ML-r2SCAN+rVV10 with HSE06 band edges predicts that the cubic CuCl (110)/β-In2S3 (001) heterojunction has a valence band lineup (film measured from the substrate) of 1.07 eV. ML-r2SCAN+rVV10 with HSE06 band edges gives Fm-3m CdF2(110) on I4/mcm Ba3TiS5(001) a valence band lineup (film measured from the substrate) of -4.59 eV. ML-r2SCAN+rVV10 with HSE06 band edges gives the orthorhombic PtF4 (010)/zinc-blende MgS (100) heterojunction, coincidence cell 2 a valence band lineup (film measured from the substrate) of -0.85 eV. ML-r2SCAN+rVV10 with HSE06 band edges predicts that P42/mnm ZnF2(110) on Fddd Ag2SO4(001) has a valence band lineup (film measured from the substrate) of -2.40 eV. ML-r2SCAN+rVV10 with HSE06 band edges gives the half-Heusler LiZnN (110)/perovskite GdScO3 (110) heterojunction (remark: 4f levels left out) a valence band lineup (film measured from the substrate) of 2.30 eV. ML-r2SCAN+rVV10 with HSE06 band edges predicts that the monoclinic Ga2Se3 (010)/chalcopyrite AgAlTe2 (103) heterojunction has a valence band lineup (film measured from the substrate) of -0.45 eV. ML-r2SCAN+rVV10 with HSE06 band edges predicts that the cuprite Cu2O (111)/cubic CsH (111) heterojunction has a valence band lineup (film measured from the substrate) of 0.61 eV. ML-r2SCAN+rVV10 with HSE06 band edges predicts that the tetragonal Ba2ZrO4 (110)/kesterite Cu2ZnSnS4 (100) heterojunction, coincidence cell 2 has a valence band lineup (film measured from the substrate) of -1.68 eV.